Estimates, from a fitted model

For each compound: ML-estimated E_g [eV]; ML-estimated θ_D [K]; ML-estimated modulus of rigidity [GPa]
LiIn0.95Al0.05S2, 3.51 290 17.8
Sn0.11Ca0.89S, 3.33 395 39.2
SrZrGe2O5.95Se1.05, 3.43 347 34.9
Cr2As4O13 [P21/c], 3.04 451 45.9
Ho2RhNbO7, 2.20 420 78
SrNbCu2ClO4, 2.53 294 28.6
Cu0.1Cs1.9In2Cl6, 2.65 162 9.0
BaCaBeP2, 1.44 345 35.2
Ag4SeS, 0.58 154 13.8
Sc0.27Al0.73N, 5.05 785 95
Gd2Zn3Sb4S12, 1.73 239 21.9
K3V4F15, 3.66 368 25.8
Cs3AsS3 [P213], 3.00 138 6.9
Rb2Co0.1Mn0.9Br4, 3.77 142 7.3
Lu5Sb3Ru2O19, 1.71 422 78
Ga2Ag2Bi2S3I8, 1.69 130 9.1
Ru0.3Au0.7S1.95, 0.97 220 25.9
K2FeH12S1.2Se0.8O14, 3.15 327 11.6
Ba2Ca2Fe4O10, 1.99 434 59
KLiCdS2 [#139], 2.95 282 19.9
Bi1.7P0.3PdSe4O12, 2.39 229 16.8
KH0.1F0.9, 9.55 320 14.8
NaNiClO4, 4.24 392 24.8
NaMo4.8Cr1.2Br13, 1.49 145 8.7
Rb6Tb6MnNb2S18, 1.70 226 20.5
In3P4 [#43], 1.24 284 31.0
Cs2Pt0.97Sn0.03Cl6, 2.21 130 6.5
Sr1.9Ca0.1YbRuO6, 1.64 396 59
H4TiPb3Br4C3O4, 2.53 172 11.2
Nb4Ag2Se4O19, 3.03 348 35.8
Na2NiGe3Se8, 1.73 180 11.5
TlSb3As2O8 [#33], 3.06 221 15.8